Formula; Symmetry; Method; Remark; Result
GaSn₂Cu₂; C2/m; ML-r²SCAN; -; density 7.66 g cm⁻³
Sm6MgCu; Amm2; ML-r²SCAN; 4f moments left out; μ_0M 0.022 T